Q: What does ML-r2SCAN+D3 give for amorphous As34Si13Se53 (remark: a learned potential made the glass)?
A: The predicted energy gap excluding band tails is 1.87 eV.

Q: What does ML-hybrid DFT (HSE06) give for a-Ge₁₄Se₇Te₇₉ (remark: a learned potential made the glass)?
A: The predicted energy gap excluding band tails is 1.28 eV.

Task: estimate the ML-r2SCAN+D3 result for a-Ge₄₉Se₂₁Si₁₁Te₁₉ (remark: a learned potential made the glass).
Answer: predicted energy gap excluding band tails 1.20 eV

Task: estimate the ML-DFT (r2SCAN) result for a-SiO₂-Sc₂O₃-Y₂O₃-Al₂O₃ (26.5 mol% Sc₂O₃, 4.6 mol% Y₂O₃ and 1.3 mol% Al₂O₃, balance SiO₂) (remark: a learned potential made the glass).
Answer: predicted E_g including tail states 4.36 eV

Task: estimate the ML-DFT (r2SCAN) result for amorphous As62Al38 oxynitride with 22% N (remark: a learned potential made the glass).
Answer: predicted E_g including tail states 2.80 eV

Task: estimate the ML-DFT (r2SCAN) result for amorphous Si75Al15Sr10 oxide (remark: a learned potential made the glass).
Answer: predicted E_g including tail states 4.58 eV

Task: estimate the ML-DFT (r2SCAN) result for a-Si₀.₇₃Sr₀.₁₅Ti₀.₁₂OxNy (N/(N+O) = 0.4) (remark: a learned potential made the glass).
Answer: predicted E_g including tail states 2.15 eV

Q: What does ML-DFT (r2SCAN) give for a-Te₀.₈₉Al₀.₁₁O₁.₉₄₅ (remark: a learned potential made the glass)?
A: The predicted E_g including tail states is 2.35 eV.

Q: What does ML-hybrid DFT (HSE06) give for a-SiO₂-Al₂O₃-La₂O₃ (25.2 mol% Al₂O₃ and 23 mol% La₂O₃, balance SiO₂) (remark: a learned potential made the glass)?
A: The predicted E_g including tail states is 5.59 eV.

Task: estimate the ML-hybrid DFT (HSE06) result for amorphous Si68Sc32 oxide (remark: a learned potential made the glass).
Answer: predicted E_g including tail states 5.63 eV

Task: estimate the ML-hybrid DFT (HSE06) result for a-Ge₁₃S₆₉Se₁₈ (remark: a learned potential made the glass).
Answer: predicted energy gap excluding band tails 2.96 eV

Task: estimate the ML-hybrid DFT (HSE06) result for a-Ga₂₃Sb₃₂Se₂₇Te₁₈ (remark: a learned potential made the glass).
Answer: predicted energy gap excluding band tails 1.62 eV

Q: What does ML-DFT (r2SCAN) give for amorphous Si62Sc29Ti9 oxynitride with 7% N (remark: a learned potential made the glass)?
A: The predicted E_g including tail states is 2.96 eV.

Q: What does ML-hybrid DFT (HSE06) give for amorphous Si48Al41La11 oxide (remark: a learned potential made the glass)?
A: The predicted E_g including tail states is 5.60 eV.

Task: estimate the ML-DFT (r2SCAN) result for a-Si₀.₇₂Mg₀.₂₈OxNy (N/(N+O) = 0.28) (remark: a learned potential made the glass).
Answer: predicted E_g including tail states 3.51 eV

Task: estimate the ML-DFT (r2SCAN) result for a-SiO₂-Ta₂O₅-TiO₂ (16.9 mol% TiO₂ and 13 mol% Ta₂O₅, balance SiO₂) (remark: a learned potential made the glass).
Answer: predicted E_g including tail states 3.64 eV

Q: What does ML-hybrid DFT (HSE06) give for a-La₀.₅₈Si₀.₃₅Ta₀.₀₇OxNy (N/(N+O) = 0.33) (remark: a learned potential made the glass)?
A: The predicted E_g including tail states is 3.91 eV.

Task: estimate the ML-DFT (r2SCAN) result for a-Si₀.₇₁Ti₀.₁₉Ta₀.₁OxNy (N/(N+O) = 0.27) (remark: a learned potential made the glass).
Answer: predicted E_g including tail states 2.10 eV

Task: estimate the ML-hybrid DFT (HSE06) result for a-As₇Ge₃₂Te₆₁ (remark: a learned potential made the glass).
Answer: predicted energy gap excluding band tails 1.24 eV

Task: estimate the ML-r2SCAN+D3 result for a-As₉Ge₃₁S₄₅Te₁₅ (remark: a learned potential made the glass).
Answer: predicted energy gap excluding band tails 1.56 eV

Task: estimate the ML-hybrid DFT (HSE06) result for amorphous Ta52Si26Al17Y5 oxynitride with 17% N (remark: a learned potential made the glass).
Answer: predicted E_g including tail states 3.83 eV

Task: estimate the ML-DFT (r2SCAN) result for amorphous Cd64Si36 oxide (remark: a learned potential made the glass).
Answer: predicted E_g including tail states 2.82 eV

Q: What does ML-hybrid DFT (HSE06) give for a-Al₂O₃-SiO₂-MgO (28.6 mol% SiO₂ and 12.7 mol% MgO, balance Al₂O₃) (remark: a learned potential made the glass)?
A: The predicted E_g including tail states is 5.30 eV.

Task: estimate the ML-r2SCAN+D3 result for amorphous As37Sb25S33Ga5 (remark: a learned potential made the glass).
Answer: predicted energy gap excluding band tails 1.38 eV